## Y<sub>3</sub>Sn<sub>2</sub>CSe (space group Cm)
ML-r2SCAN+rVV10 results
C<sub>abs</sub>/V of a small sphere in water (700–1350 nm): 7.03 μm²/μm³

## ZrTiGeC (space group P-3m1)
ML-DFT (r2SCAN) results
C<sub>abs</sub>/V of a small sphere in water (700–1350 nm): 5.84 μm²/μm³

## Pd<sub>4</sub>PtSi (space group Cmcm)
ML-DFT (r2SCAN) results
C<sub>abs</sub>/V of a small sphere in water (700–1350 nm): 4.17 μm²/μm³

## Sc<sub>3</sub>PtSi (space group Cmcm)
ML-DFT (r2SCAN) results
C<sub>abs</sub>/V of a small sphere in water (700–1350 nm): 6.11 μm²/μm³